| Formula | Method | Band offset CBM(film) − CBM(substrate) [eV] |
|---|---|---|
| orthorhombic Al4CO4 (110) on ε-GaSe (0001) | ML-r²SCAN+rVV10 with HSE06 band edges | 2.12 |
| rhombohedral Sb2Te2Se (0001) on trigonal SnSe2 (0001) | ML-r²SCAN+rVV10 with HSE06 band edges | 0.06 |
| monoclinic Y2GeO5 (20-1) on monoclinic HfSe3 (001) | ML-r²SCAN+rVV10 with HSE06 band edges | 3.54 |
| cubic antiperovskite Ca3PN (110) on orthorhombic Sb2S3 (100) | ML-r²SCAN+rVV10 with HSE06 band edges | 1.22 |
| R-3m CdCl2(0001) on P42/mnm MnF2(100) | ML-r²SCAN+rVV10 with HSE06 band edges | -1.38 |
| cubic Ge (111) on orthorhombic BaSiO3 (001) | ML-r²SCAN+rVV10 with HSE06 band edges | -1.68 |
| R-3m LaCuO2(01-12) on Fm-3m LaN(100) | ML-r²SCAN+rVV10 with HSE06 band edges | 1.56 |
| hexagonal CaIn2P2 (0001) on ferroelectric orthorhombic HfO2 (110) | ML-r²SCAN+rVV10 with HSE06 band edges | -1.03 |